interface of β-Ga₂O₃ with β-AlGaO₃ (substrate: β-Al₁.₅Ga₀.₅O₃(001)); an ML model of a dielectric-dependent hybrid with spin–orbit coupling (remark: this method failed a lab check); CBO (β-AlGaO₃ relative to β-Ga₂O₃): 1.0 eV
C₆H₉BrINO (P2₁/c, No. 14); ML-r²SCAN; high-frequency dielectric constant ε∞ (r2SCAN): 3.1
ZrRh9Al2 (Imma); ML-r²SCAN; bulk modulus B0: 233 GPa
CuInSeS (Cc), interstitial H, in the growth that favours it most; ML-r2SCAN with HSE06 band edges (remark: further charges may be stable); formation energy (EF = Eg/2): 1.4 eV
Be₃AgCu₅B (P4mm, No. 99), neutral Be vacancy (V_Be), Be-rich conditions; ML-r²SCAN; defect formation energy: 0.8 eV
Pnma IrSi(101) on Fm-3m MgO(100); ML-r2SCAN+rVV10 (remark: this method failed a lab check); ideal work of separation (W_sep): 0.9 J/m²
amorphous Ga2S3 on monolayer MoSe2; ML-r2SCAN with hybrid band edges (remark: a learned potential made the glass; this method failed a lab check); electron barrier height: 0.9 eV
AlInP₂ (I-42d, No. 122), Al/In site exchange, charge: 0; ML-r²SCAN; formation energy of a pair of neighbouring anti-site defects: 0.2 eV
LaPd2Sn2 (P4/nmm), (110) surface; ML-r²SCAN; workfunction: 3.9 eV
film of bcc V (110) on antifluorite Na₂Te (110), fit 2; ML-r2SCAN+rVV10 with HSE06 band edges (remark: this method failed a lab check); Schottky barrier Φn: 0.1 eV
ThOSe (thorium oxyselenide) (P4/nmm, No. 129), F at the Se position (F_Se); ML-HSE06 (remark: further charges may be stable); E(0/+) - E_VBM: 1.6 eV
Re(0001) on BN(0001) (layered boron nitride structure); ML-r2SCAN+rVV10 with HSE06 band edges; Schottky barrier Φn: 2.8 eV
MoPd2Ag (P4/mmm); ML-r²SCAN; elastic shear modulus: 68 GPa
CaYPd4Ge4 (P4mm), (103) surface; ML-r²SCAN; surface energy σ: 1.0 J/m²
BaBi5 (Immm); ML-r2SCAN+rVV10; predicted electronic band gap: 0.0 eV
Pb₂Ag₂Ni₃ (R-3m, No. 166); ML-HSE06; predicted electronic band gap: 0.0 eV